Estimates, from a fitted model

We note that K₀.₉Na₀.₁F has an ML-estimated fundamental gap of 9.88 electron-volts.